Estimated by a model fitted to DFT

1. alpha-Al2O3 (R-3c), B on Al's site next to S on O's site: ML-predicted HSE06 (remark: shallow levels aren't counted) transition level above valence band (0/-2) 7.3 eV
2. α-quartz SiO2 (P3221), As on Si's site next to interstitial Na: ML-predicted HSE06 binding energy (positive if they attract) (Fermi level at the valence band's top) -1.27 eV
3. cubic ZnS, Ga_S-N_S pair: ML-predicted HSE06 binding energy (positive if they attract) (Ga_S(0) + N_S(-1) → Ga_S–N_S(-1)) 0.49 eV
4. C (No. 227), C_i-F_i pair: ML-estimated HSE06 (remark: shallow levels aren't counted) transition level below conduction band (-1/-2) 0.16 eV
5. GaN, S incorporated on the N sublattice next to an interstitial vanadium atom: ML-estimated HSE06 (remark: shallow levels aren't counted) transition level above valence band (+4/+3) 0.81 eV
6. TiO2 (I41/amd), Ni migration by the interstitial mechanism, anatase, charge +3: estimated r²SCAN migration barrier 0.98 eV
7. monoclinic HfO2 (P21/c), Te on O's site next to interstitial Co: ML-estimated HSE06 binding energy (positive if they attract) (Te_O(+1) + Co_i(+2) → Te_O–Co_i(+3)) 0.34 eV
8. 4H-SiC (P63mc), In on Si's site next to O on C's site: ML-HSE06 binding energy (positive if they attract) (Fermi level at the conduction band's bottom) 1.15 eV